InAl2As3 (space group Cmc21), (310) surface
functional: an ML model of the study of adsorption in HSE06+D4 (starting from r2SCAN's structures)
adsorption energy of F by HSE06+D4: -0.71 eV

ZrGe (1 1 1) surface (space group Fm-3m, #225)
functional: an ML model of the study of adsorption in HSE06+D4 (starting from r2SCAN's structures)
adsorption energy of H by HSE06+D4: -0.69 eV

HoMg2Sn (3 3 1) surface (space group Fm-3m, #225)
functional: an ML model of the study of adsorption in HSE06 (starting from r2SCAN+rVV10's structures)
adsorption energy of CO by HSE06: -1.35 eV

Li3LaAg2 (0 0 1) surface (space group C2/m, #12)
functional: ML-RPBE
adsorption energy of N by RPBE: -1.22 eV

SrMo2O7 (1 2 -2) surface (space group P-1, #2)
functional: an ML model of the study of adsorption in HSE06+D4 (starting from r2SCAN's structures)
adsorption energy of F by HSE06+D4: 1.64 eV

Mn5Ga2Al (1 1 4) surface (space group I4/mmm, #139)
functional: ML-RPBE
adsorption energy of N by RPBE: -0.76 eV

ZrNiIn (11-21) surface (space group P-62m, #189)
functional: an ML model of the study of adsorption in HSE06+D4 (starting from r2SCAN's structures)
adsorption energy of H by HSE06+D4: -1.24 eV

FeRh4 (space group C2/m), (401) surface
functional: an ML model of the study of adsorption in HSE06+D4 (starting from r2SCAN's structures)
adsorption energy of H2O by HSE06+D4: -0.66 eV

Nb4CH (1 1 1) surface (space group C2/m, #12)
functional: an ML model of the study of adsorption in HSE06 (starting from r2SCAN's structures)
adsorption energy of N by HSE06: -2.82 eV

AlP3Se9 (1 0 0) surface (space group C2/c, #15)
functional: an ML model of the study of adsorption in HSE06 (starting from r2SCAN's structures)
adsorption energy of H by HSE06: 0.57 eV

ScHf3N4 (2 1 1) surface (space group Pm-3m, #221)
functional: an ML model of the study of adsorption in HSE06 (starting from r2SCAN's structures)
adsorption energy of CO by HSE06: -1.53 eV

ordered Zr0.25Hf0.75C (1 0 0) surface (space group Pm-3m, #221)
functional: an ML model of the study of adsorption in HSE06 (starting from r2SCAN's structures)
adsorption energy of H by HSE06: -0.66 eV